A fitted model's guesses

At the ML-r2SCAN meta-GGA level, Zn4SnO5 (Iba2) shows an electron effective mass along the c axis of 0.66 m₀.
At the ML-r2SCAN meta-GGA level, orthorhombic Y-Pd-Ag compound Y3Pd2Ag (Cmmm, #65) shows a R_min at the reflectivity dip of 26.2 %.
At the ML-r2SCAN shifted to the HSE06 gap level, K2LiYF6 (Fm-3m) shows an absorption threshold for vertical transitions at α = 1 μm⁻¹ of 9.51 eV.
According to ML-r2SCAN+rVV10, monoclinic silver mercury gallium sulfide AgHgGaS3 (Cm, #8) has an energy separation between the two highest valence bands of 0.474 eV.
According to ML-r2SCAN+U, the (100) surface of triclinic BaFe2(P2O7)2 (P-1, #2) has an E − E_VBM of occupied surface states of 0.95 eV.
According to ML-r2SCAN+U, orthorhombic gadolinium osmium oxide GdOsO3 (Pnma, #62) has a mass density of 10.8 g cm⁻³.
At the ML-r2SCAN meta-GGA level, trigonal Sc-Rh-Zn compound Sc2Rh3Zn (P-3m1, #164) shows an intensity reflection coefficient at 550 nm of 48.6 %.
According to ML-r2SCAN meta-GGA, orthorhombic titanium zinc germanide TiZn2Ge2 (Cmcm, #63) has a fraction of daylight transmitted by a 10-nm-thick film of 13.3 %.
According to ML-r2SCAN meta-GGA, cubic Zr-Ti-Os compound ZrTiOs2 (Fm-3m, #225) has a mass density of 13.4 g cm⁻³.
According to ML-r2SCAN and HSE06, Gd2CrO5 (P21/c) has a highest polar longitudinal optical phonon frequency of 873 cm⁻¹.
According to ML-r2SCAN meta-GGA, orthorhombic Ca-Y-Co-Pt compound Ca6Y9CoPt5 (Pmn21, #31) has a CIELAB lightness L* of 78.1.
According to ML-r2SCAN+rVV10, TiAl3(112) (I4/mmm) covered by LaSb(100) (Fm-3m), coincidence cell 2 has a d_min (film–substrate) of 2.78 Å.
According to ML-r2SCAN+U, the (010) surface of monoclinic nickel manganese hafnium oxide NiMnHf2O6 (P21/c, #14) has a direction-averaged surface stress (tensile positive) of 1.37 N/m.
At the ML-r2SCAN+rVV10 level, TeS5 (C2) (at 300 K) shows a lattice thermal conductivity κ_L for 100 nm grains of 1.30 W/m·K.
At the ML-r2SCAN meta-GGA level, monoclinic Y-Sc-Ga-Co compound Y2Sc13Ga4Co4 (C2, #5) shows an intensity reflection coefficient at 450 nm of 51.0 %.
At the ML-r2SCAN meta-GGA level, orthorhombic calcium aluminum silicide Ca2Al6Si5 (Fmmm, #69) shows a smallest principal plasma frequency of 2.22 eV.